These calculated values have been blurred a little, so none is exact

formula & space group & case & functional & remark & result \\
\hline
zinc oxide & - & pair made of Al substituting for Zn and Ag substituting for Zn (Al_Zn–Ag_Zn) & approximate HSE & - & pair binding energy for p-type limit, EF = Ev (positive means attraction) 0.46 eV \\
alpha-quartz silica & - & pair made of C substituting for Si and C substituting for O (C_Si–C_O) & approximate HSE & C_O–C_Si(-2) has rearranged away from the named sites & (-2/0) level relative to the valence band maximum 6.16 eV \\
gallium arsenide & - & pair made of an As vacancy and N substituting for As (V_As–N_As) & approximate HSE & N_As–v_As can rearrange into a lower defect; v_As can rearrange into a lower defect & pair binding energy for N_As^{0} + V_As^{+3} ⇌ (N_As-V_As)^{+3} (positive means attraction) -0.09 eV \\
monoclinic HZO & #7 & pair made of Y substituting for Hf and Y substituting for Hf (Y_Hf–Y_Hf), ordered arrangement of the alloy atoms & approximate HSE & - & pair binding energy for EF = Ev + Eg/2 (positive means attraction) 0.03 eV \\
aluminum nitride & - & pair made of an Al vacancy and Ge substituting for Al (V_Al–Ge_Al) & approximate HSE & - & (0/+1) level relative to the valence band maximum 1.75 eV \\
α-beryllium oxide & - & pair made of Li substituting for Be and B substituting for Be (Li_Be–B_Be) & approximate HSE & some electrons of B_Be–Li_Be(-4) may be the host's own; B_Be–Li_Be(-4) may not be converged; B_Be–Li_Be(-6) can rearrange into a lower defect; some electrons of B_Be–Li_Be(-6) may be the host's own; B_Be–Li_Be(-6) may not be converged & (-6/-4) level relative to the valence band maximum 9.16 eV \\
m-zirconia & - & pair made of Hf substituting for Zr and C substituting for O (Hf_Zr–C_O) & approximate HSE & C_O–Hf_Zr(+6) may not be converged; C_O(+6) may not be converged & pair binding energy for C_O^{+6} + Hf_Zr^{0} ⇌ (C_O-Hf_Zr)^{+6} (positive means attraction) 0.1 eV \\
SiC & F-43m & Mo migration by the interstitial mechanism, 3C, charge +1, unpaired electrons: 1 & approximate r²SCAN & - & Em (3D) 1.68 eV \\
zinc-blende ZnSe & F-43m & In on Zn's site next to a vacancy of Zn & approximate HSE & - & pair binding energy for In_Zn^{+1} + V_Zn^{-2} ⇌ (In_Zn-V_Zn)^{-1} (positive means attraction) 0.87 eV \\
gallium nitride & - & pair made of Sc substituting for Ga and As substituting for N (Sc_Ga–As_N) & approximate HSE & - & pair binding energy for As_N^{0} + Sc_Ga^{0} ⇌ (As_N-Sc_Ga)^{0} (positive means attraction) -0.23 eV \\
tetragonal titanium dioxide & #141 & vanadium diffusing interstitially, anatase, q = +5 & approximate r²SCAN & - & Em (3D) 1.84 eV \\
monoclinic gallium oxide & - & pair made of Li substituting for Ga and In substituting for Ga (Li_Ga–In_Ga) & approximate HSE & - & pair binding energy for In_Ga^{0} + Li_Ga^{-1} ⇌ (In_Ga-Li_Ga)^{-1} (positive means attraction) 0.34 eV \\
hexagonal La2O3 & P-3m1 & Ge on La's site next to a vacancy of O & approximate HSE & - & pair binding energy for Ge_La^{-3} + V_O^{0} ⇌ (Ge_La-V_O)^{-3} (positive means attraction) 1.32 eV \\
monoclinic IGZO & #10 & As diffusing interstitially, ordered crystalline, q = +3 & approximate HSE & - & ΔEm ([0 1 0] direction) 1.04 eV \\
trigonal germanium dioxide & #152 & In diffusing interstitially, α-quartz, q = +1 & approximate HSE & The lowest form's or the saddle's largest moves, in the smaller cell and then in HSE06, add up to over 0.8 Å, so HSE06's value is less sure & ΔEm ([0 0 1] direction) 0.3 eV \\
sapphire (alumina) & - & pair made of C substituting for Al and C substituting for Al (C_Al–C_Al) & approximate HSE & the host may rearrange around C_Al–C_Al(0); C_Al–C_Al(0) may not be converged & (-2/0) level relative to the valence band maximum 5.43 eV \\
2H-molybdenum disulfide & - & pair made of Re substituting for Mo and Cl substituting for S (Re_Mo–Cl_S) & approximate HSE & - & (0/+1) level relative to the valence band maximum 0.18 eV \\
HfO2 & Pca21 & Al on Hf's site next to Sr on Hf's site & approximate HSE & - & pair binding energy for EF = Ev + Eg/2 (positive means attraction) 0.45 eV \\
diamond cubic Si & Fd-3m & interstitial H next to interstitial O & approximate HSE & - & pair binding energy for neutral pair from neutral constituents (positive means attraction) 0.54 eV \\
germanium & - & pair made of substitutional N and substitutional Al (N_Ge–Al_Ge) & approximate HSE & - & pair binding energy for p-type limit, EF = Ev (positive means attraction) 1.3 eV \\
cubic yttrium oxide & #206 & pair made of an Y vacancy and an O vacancy (V_Y–V_O) & approximate HSE & - & pair binding energy for V_O^{+2} + V_Y^{-3} ⇌ (V_O-V_Y)^{-1} (positive means attraction) 2.52 eV \\
niobium & - & vacancy-mediated Pd diffusion on the Nb sublattice & approximate r²SCAN & - & Em (3D) 1.54 eV \\
cadmium telluride & - & F diffusing interstitially, q = -1 & approximate r²SCAN & - & Em (3D) 0.79 eV \\
c-boron nitride & - & pair made of Mg substituting for B and C substituting for B (Mg_B–C_B) & approximate HSE & - & (-2/0) level relative to the valence band maximum 5.26 eV \\
CuAu-type InGaAs2 & - & pair made of an interstitial H atom and Si substituting for Ga (H_i–Si_Ga), ordered arrangement of the alloy atoms & approximate HSE & Si_Ga–H_i(+2) can rearrange into a lower defect & pair binding energy for Si_Ga^{+1} + H_i^{+1} ⇌ (Si_Ga-H_i)^{+2} (positive means attraction) -0.38 eV \\
zinc-blende SiGe & #216 & pair made of an interstitial F atom and an interstitial F atom (F_i–F_i), ordered arrangement of the alloy atoms & approximate HSE & F_i–F_i(0) can rearrange into a lower defect; F_i(+1) can rearrange into a lower defect; F_i can rearrange into a lower defect & pair binding energy for F_i^{-1} + F_i^{+1} ⇌ (F_i-F_i)^{0} (positive means attraction) 1.13 eV \\
alpha-SnO & P4/nmm & vacancy of O next to a vacancy of Sn & approximate HSE & - & pair binding energy for p-type limit, EF = Ev (positive means attraction) 1.45 eV \\